# Predictions of a model fitted to DFT (not simulated directly)

When NaLi3Zn4F12 [Im-3] is calculated with ML-r2SCAN meta-GGA, the hole mass is 2.26 m_e.
We ran ML-r2SCAN meta-GGA on MgGa2SnN4 [I-42m] and found that its electronic permittivity by r2SCAN is 5.75.
We ran ML-HSE06 hybrid DFT on Na2CdSiSe4 [I-42m] and found that its predicted band gap is 2.62 eV.
We ran ML-r2SCAN+rVV10 on Re (0001)/B-terminated HfB2 (0001) (remark: this method failed a lab check) and found that its work of separation is 5.61 J/m².
When a neutral Gd vacancy in PbGd2Se4 [P2/m] (Gd-rich) is calculated with ML-r2SCAN meta-GGA, the defect formation energy is 7.58 eV.
We ran ML-r2SCAN+rVV10 with HSE06 band edges on a Sb self-interstitial (Sb_i) in ordered In0.2Ga0.8Sb [Imm2] (defect formation energy minimized over growth conditions) (remark: further charges may be stable) and found that its formation energy with Fermi level in mid gap is 2.99 eV.
We ran ML-r2SCAN with HSE06 band edges on a Ga contact on N-terminated diamond (001) (remark: this method failed a lab check) and found that its electron barrier is 3.31 eV.
When MgZrN2 [I41/amd] is calculated with ML-HSEsol, the predicted band gap is 1.50 eV.
We ran ML-r2SCAN+rVV10 on Ti2AlN (0001) [P63/mmc] deposited on Ca3BN3 (110) [P4/mmm] (remark: this method failed a lab check) and found that its work of separation is 2.34 J/m².
When amorphous Ge15Si19Se15Te51 is calculated with ML-r2SCAN+D3 (remark: a learned potential made the glass), the formation energy is -0.03 eV/atom.
We ran ML-r2SCAN+U on Y2FeGaO6 [P21/c] (remark: without LO-TO splitting) and found that its top optical phonon is 664 cm⁻¹.
We ran ML-r2SCAN+rVV10 with HSE06 band edges on the BiOI monolayer/1T-TaSe2 interface (remark: this method failed a lab check) and found that its electron barrier is 0.20 eV.
When the (100) surface of Ni4Re [C2/c] is calculated with ML-RPBE, the adsorption energy of H by RPBE is -0.59 eV.
When MoTe2 (0001) [P63/mmc] deposited on RuB2 (100) [Pmmn] is calculated with ML-r2SCAN+rVV10 (remark: this method failed a lab check), the work of separation is 0.88 J/m².
When the Al0.875Ga0.125As0.25P0.6875Sb0.0625/Ge heterojunction (substrate: AlAs0.5625P0.4375(001)) is calculated with ML-HSE06 + SOC (remark: this method failed a lab check), the electron barrier from the first layer into the second is 0.28 eV.
We ran ML-r2SCAN+rVV10 on In (110) [I4/mmm] deposited on Sb2Se3 (100) [Pnma] (remark: this method failed a lab check) and found that its work of separation is 0.41 J/m².